Machine-learning estimates, not calculations

{"compound": "trinickel diselenide (01-12) on a MnPd(001) substrate", "method": "ML-predicted r2SCAN+rVV10", "work of separation (WoS) [J/m²]": 2.72}